Machine-learning estimates for possibly hypothetical materials (not simulated directly).

Crystal, Symmetry, Case, Functional, Remark, Result
Pt(001)/Mo-terminated Mo₂B(001) (CuAl2 type) stack, -, -, ML-r²SCAN+rVV10, this method failed a lab check, work of separation (WoS) 5.88 J/m2
Ca6Ga4Pd6Pb9, I-43m, -, ML-PBEsol+SOC, -, electron-phonon resistivity at 300 K 88 μΩ-cm
AgCaAl₂Sc₄, No. 166, -, ML-r2SCAN meta-GGA, -, ωp 2.50 eV
Ba2RhZn, Amm2, -, ML-r2SCAN meta-GGA, -, ΔEf -0.25 eV atom⁻¹
SrZr0.25Sn0.75O3/Ba0.5Pb0.5TiO3 on KTaO3(001), -, -, an ML model of a dielectric-dependent hybrid+SOC, this method failed a lab check, valence band discontinuity ΔEv (positive if higher in SrZr₀.₂₅Sn₀.₇₅O₃) -1.55 eV
CuIn₃Er₄S₇, No. 19, -, ML-HSE06 hybrid DFT, 4f levels left out, predicted bandgap 1.24 eV
SnBa₄As, No. 123, -, ML-r²SCAN+rVV10, -, ωp 1.98 eV
HfRb₂F₆, No. 164, "(101̄0) surface plane, from the bulk band edges", ML-r2SCAN meta-GGA, -, ionisation energy 7.94 eV